The numbers that follow are not calculations or measurements: all are machine-learned estimates of what the specified method would give. Some random noise has been added.

The estimated HSE06 neutral-pair binding energy (positive when the pair is more stable than its separate neutral parts) for the first-neighbour pair formed by interstitial Ru and an extra Al atom between lattice sites in orthorhombic Si2N2O is about 2.5 eV.
Property: binding energy (separated minus paired, all defects neutral); system: Nb at an interstitial site with a single Zn atom replacing Mo as its nearest neighbour in bulk 2H-MoS2; estimated HSE06 value: 2.2 eV.
What does estimated HSE06 give for the complex binding energy (sum of the two neutral formation energies minus that of the neutral pair) of a pair of adjacent defects in zinc-blende GaSb comprising Hf at an interstitial site and interstitial Nb? 1.1 eV.
For interstitial Ru as a nearest neighbour of Te on the O sublattice in Si2N2O, the complex binding energy (sum of the two neutral formation energies minus that of the neutral pair) expected from estimated HSE06 is 0.3 eV.
We report the estimated HSE06 neutral-pair binding energy (positive when the pair is more stable than its separate neutral parts) for the first-neighbour pair formed by substitutional Ge on the N site and one Zn atom in an interstitial position in Si2N2O (Cmc21) as 4.6 eV.
The defect-pair binding energy (all species neutral, positive for attraction) obtained with estimated HSE06 for a complex of one F atom adsorbed on the sheet and one Br atom in place of a host Se atom at nearest-neighbour separation in monolayer WSe2 is 1.99 eV.
Using estimated HSE06, we find that the binding energy (cost of moving the two defects far apart, all species neutral) for a vacant Si site and Br substituting for O on neighbouring sites in HfSiO4 is about 8.30 eV.
For the neutral-state binding energy for the nearest-neighbour pair of an extra Zn atom between lattice sites and one Cu atom in an interstitial position in GaP, the estimated HSE06 value is 0.78 eV.
Entry for the Cl interstitial and the Cl-on-O substitution on neighbouring sites in rhombohedral LaAlO3: estimated HSE06 association energy (energy released on pairing, with all species neutral) = about 3.28 eV.
Applied to the nearest-neighbour pair of the Pt adatom and an adsorbed W atom in monolayer MoSe2, estimated HSE06 gives the pair dissociation energy (energy needed to split the neutral pair into isolated neutral defects) as 0.8 eV.
In estimated HSE06, the defect binding energy (pair and separate parts all uncharged, positive means bound) associated with a pair of adjacent defects in SnO comprising Pt at an interstitial site and a single As atom replacing O is 1.2 eV.
Here the pairwise binding energy for Ta on the In sublattice in the first coordination shell of one N atom in an interstitial position in zinc-blende InP (remark: all defects neutral) is given by estimated HSE06 as 3.05 eV.
